Properties predicted by machine learning (not calculations).

When the (110) surface of LaNbFeN2 (Pnma) is calculated with ML-r2SCAN, the work function is 2.96 eV.
We ran ML-r2SCAN on monoclinic K₃LiTm₃Ag₂F₁₅ (C2/c, #15) and found that its mean electron mass is 0.72 m_e.
We ran an ML model of a dielectric-dependent hybrid+SOC on β-Al1.5Ga0.5O3/β-Ga2O3 on β-In0.25Ga1.75O3(010) (remark: this method failed a lab check) and found that its hole barrier from the first layer into the second is -0.14 eV.
When triclinic barium divanadate (P1̄, #2) is calculated with ML-r2SCAN+U (remark: without LO-TO splitting), the top optical phonon is 940 cm-1.
We ran ML-r2SCAN+rVV10 on Cr(110) on Sr-ended SrHfO3(101) (orthorhombic perovskite structure) (remark: this method failed a lab check) and found that its work of separation is 1.30 J/m².
When the (101̄0) surface plane of hexagonal ScZrCSe (P6₃mc, #186) is calculated with ML-r2SCAN, the surface energy is 1.25 J/m2.
When Sb₁₃Si₂₉S₅₈ glass is calculated with ML-r2SCAN+D3 (remark: a learned potential made the glass), the formation energy is -0.48 eV/atom.
We ran ML-r2SCAN on crystalline Be on amorphous ZrO2 (remark: a learned potential made the glass) and found that its unrelaxed work of separation is 2.25 J/m².
We ran ML-HSE06 on a learned potential's paths on migration of the oxygen vacancy in cubic PbGa₂O₄ (Fd3̄m, #227) (ion charge: -2, path: the easiest) and found that its migration barrier is 0.58 eV.
When orthorhombic LiCaGaO₃ (Pbca, #61) is calculated with ML-r2SCAN, the energy of formation is -2.51 eV/atom.
We ran ML-HSE06 on tetragonal Ca₂Mg₂GeSi (P4mm, #99) and found that its electronic permittivity is 15.0.
We ran ML-r2SCAN on a learned potential's paths on migration of the gallium vacancy in cubic gallium monophosphide (F4̄3m, #216) (ion charge: 3, path: the easiest) and found that its migration barrier is 2.02 eV.
When the interface between NbSi₂ and H-terminated diamond(100) is calculated with ML-r2SCAN, the interface energy is 2.33 J/m².
We ran ML-r2SCAN+U on a learned potential's paths on F migration by the interstitial mechanism in KFe3Al6Si6O21(BO3)3F (R3m) (charge: -1, path: the easiest) and found that its migration barrier is 1.77 eV.
When hexagonal CuFeSc₂O₅ (P6̄m2, #187) is calculated with ML-r2SCAN+U, the energy of formation is -2.71 eV/atom.
When amorphous Sb15Zn7Ga3P75 is calculated with ML-r2SCAN with HSE06's shift (remark: a learned potential made the glass; this method failed a lab check), the predicted Tauc gap is 1.07 eV.
When the interface between Ru and AlGaN₂(101̄0) is calculated with ML-r2SCAN, the interface energy is 3.03 J/m².
When the (111) surface plane of cubic BaRuGa₃ (Pm3̄m, #221) is calculated with ML-RPBE, the adsorption energy of C by RPBE is 2.59 eV.
When orthorhombic Ca₂Ge(100) with a cubic MgPd(100) overlayer is calculated with ML-r2SCAN+rVV10 with HSE06 band edges (remark: this method failed a lab check), the electron barrier is 0.48 eV.
When 79SiO₂–21SrO glass (mol%) is calculated with ML-r2SCAN (remark: a learned potential made the glass), the predicted gap with tail states is 4.34 eV.
We ran ML-HSE06 on trigonal K₃AgZn₂F₈ (P3̄m1, #164) and found that its predicted band gap is 4.69 eV.
We ran ML-r2SCAN on the (011) surface plane of orthorhombic Hf₃N₄Ge₄ (Immm, #71) and found that its surface energy is 0.82 J/m2.
We ran ML-r2SCAN on triclinic Mn₂WO₅ (P1̄, #2) and found that its shear modulus is 40.5 GPa.
When S in Pt at 900 K is calculated with ML-r2SCAN, the free energy of segregation to grain boundaries is -1.14 eV.